{"compound": "interface between Sb(0001) and Ti-terminated Ti2AlC(0001)", "method": "ML-r2SCAN+rVV10", "remark": "this method failed a lab check", "work of interfacial separation per unit area [J/m²]": 2.18}
{"compound": "Rh(001) on B-ended MoB2(0001) (rhombohedral MoB2 structure)", "method": "ML-r2SCAN+rVV10", "remark": "this method failed a lab check", "work of interfacial separation per unit area [J/m²]": 4.98}
{"compound": "Ba(110) on WSi2(101) (molybdenum disilicide structure)", "method": "ML-r2SCAN+rVV10", "remark": "this method failed a lab check", "work of interfacial separation per unit area [J/m²]": 2.16}
{"compound": "interface between Sb(0001) and OsO2(101)", "method": "ML-r2SCAN+rVV10", "remark": "this method failed a lab check", "work of interfacial separation per unit area [J/m²]": 0.83}
{"compound": "interface between Ir(001) and Ta2Si(112)", "method": "ML-r2SCAN+rVV10", "remark": "this method failed a lab check", "work of interfacial separation per unit area [J/m²]": 5.75}
{"compound": "interface between Re(0001) and BaO(001)", "method": "ML-r2SCAN+rVV10", "remark": "this method failed a lab check", "work of interfacial separation per unit area [J/m²]": 1.03}
{"compound": "Au(001) on Y2Si2O7(110) (thortveitite structure)", "method": "ML-r2SCAN+rVV10", "remark": "this method failed a lab check", "work of interfacial separation per unit area [J/m²]": 0.77}
{"compound": "interface between Cu(001) and Mo-terminated Mo2B(001)", "method": "ML-r2SCAN+rVV10", "remark": "this method failed a lab check", "work of interfacial separation per unit area [J/m²]": 4.14}
{"compound": "W(110) on TiSi(210) (FeB structure)", "method": "ML-r2SCAN+rVV10", "remark": "this method failed a lab check", "work of interfacial separation per unit area [J/m²]": 4.38}
{"compound": "Pt3Sn(111) on InTaO4(010) (wolframite structure)", "method": "ML-r2SCAN+rVV10", "remark": "this method failed a lab check", "work of interfacial separation per unit area [J/m²]": 1.30}
{"compound": "interface between Li(110) and polar orthorhombic hafnia-structured ZrO2(100)", "method": "ML-r2SCAN+rVV10", "remark": "this method failed a lab check", "work of interfacial separation per unit area [J/m²]": 1.57}
{"compound": "interface between Pt(111) and Ti-terminated Ti2GaC(0001)", "method": "ML-r2SCAN+rVV10", "remark": "this method failed a lab check", "work of interfacial separation per unit area [J/m²]": 6.15}
{"compound": "interface between Pd(001) and TaB(101)", "method": "ML-r2SCAN+rVV10", "remark": "this method failed a lab check", "work of interfacial separation per unit area [J/m²]": 4.56}
{"compound": "interface between Nb(110) and ReB2(11−20)", "method": "ML-r2SCAN+rVV10", "remark": "this method failed a lab check", "work of interfacial separation per unit area [J/m²]": 5.51}
{"compound": "Y(0001) on HfC(110) (rock salt structure)", "method": "ML-r2SCAN+rVV10", "remark": "this method failed a lab check", "work of interfacial separation per unit area [J/m²]": 4.27}
{"compound": "interface between Mo(110) and SrO(001)", "method": "ML-r2SCAN+rVV10", "remark": "this method failed a lab check", "work of interfacial separation per unit area [J/m²]": 1.10}